compound; symmetry; case; method; remark; result
Imma BaPbO3(001) on I-42d CdSnP2(110); -; -; ML-r2SCAN+rVV10; this method failed a lab check; interfacial work of separation 2.1 J m⁻²
CeO2; Fm-3m, cubic; Zr substituting for Ce, optimal growth conditions for forming the defect; ML-r2SCAN with HSE06 band edges; further charges may be stable; formation energy with the Fermi level at midgap 0.5 eV
SrCaNa2Cl6; R3, rhombohedral; -; ML-r2SCAN+rVV10; -; E_f -2.5 eV/atom
Th2Sc3Ga2Ni2(10-11) slab; P-3m1, trigonal; -; ML-r2SCAN meta-GGA; -; surface formation energy 1.4 J m⁻²
BaPr2CoS5; I4/mcm, tetragonal; temperature: 300 K; ML-r2SCAN meta-GGA; -; isotopically pure lattice thermal conductivity 1.5 W/(m K)
SiSn2O7; P63/m, hexagonal; -; ML-r2SCAN meta-GGA; -; electron band mass 0.5 m_0
Hg0.4375Cd0.1875Mg0.375Te/MgTe interface (substrate: CdTe(001)); -; -; ML-HSE06 with spin–orbit coupling; this method failed a lab check; band offset CBM(MgTe) − CBM(Hg0.4375Cd0.1875Mg0.375Te) 1.3 eV
amorphous Si56Ti44 oxide; -; -; ML-r2SCAN meta-GGA; a learned potential made the glass; formation energy per atom -2.9 eV/atom
Ba3Ru2O8; C2/m; -; ML-PBEsol+U; -; low-frequency dielectric constant 22
Ca2(Se2O5)(SeO3); P-1; Mg on Ca's site, in the growth that favours it most; ML-r2SCAN with HSE06 band edges; further charges may be stable; formation energy with the Fermi level at midgap 0.5 eV
AgSCSb; Pnnm, orthorhombic; -; ML-r2SCAN meta-GGA; without LO-TO splitting; highest phonon wavenumber at q = 0 (without LO–TO splitting) 1533 cm^-1
Y2Pt5Si2; P4/mmm; -; ML-r2SCAN meta-GGA; -; modulus of rigidity (G) 69 GPa